Within ML-r2SCAN+rVV10 with HSE06 band edges, RuO<sub>2</sub>(101) [P4<sub>2</sub>/mnm]/ZnGa<sub>2</sub>Te<sub>4</sub>(100) [I-4] (remark: this method failed a lab check) is found to have a φ<sub>Bn</sub> of 1.0 eV.
Within ML-r2SCAN+rVV10 with HSE06 band edges, Fd-3m YPt2(110) on Fm-3m CaTe(100) (remark: this method failed a lab check) is found to have a φ<sub>Bn</sub> of 0.8 eV.
Within ML-r2SCAN+rVV10 with HSE06 band edges, Cd(0001) [P6<sub>3</sub>/mmc]/BeP<sub>2</sub>(11-1) [C2/c] (remark: this method failed a lab check) is found to have a φ<sub>Bn</sub> of 0.9 eV.
Within ML-r2SCAN+rVV10 with HSE06 band edges, ErMg(100) [Pm-3m]/Rb<sub>2</sub>P<sub>3</sub>(011) [Fmmm] (remark: this method failed a lab check; 4f levels left out) is found to have a φ<sub>Bn</sub> of 0.5 eV.